Estimated by a model fitted to DFT

{"formula": "monoclinic HfO2", "case": "hafnium-site copper neighboring nitrogen in an interstitial position", "xc": "ML-predicted HSE06", "remark": "shallow levels aren't counted", "(3−/4−) level relative to the valence band maximum [eV]": 3.82}
{"formula": "alpha-Al2O3", "case": "aluminum-site lanthanum neighboring chlorine in an interstitial position", "xc": "ML-predicted HSE06", "remark": "shallow levels aren't counted", "(3+/2+) level relative to the valence band maximum [eV]": 0.16}
{"formula": "magnesium oxide MgO", "case": "magnesium-site beryllium neighboring potassium in an interstitial position", "xc": "ML-estimated HSE06", "remark": "shallow levels aren't counted", "(2+/+) level relative to the valence band maximum [eV]": 0.18}
{"formula": "copper oxide Cu2O", "sg": "Pn-3m", "case": "oxygen-site tellurium neighboring vanadium in an interstitial position", "xc": "estimated HSE06", "remark": "shallow levels aren't counted", "(2+/+) level relative to the valence band maximum [eV]": 1.02}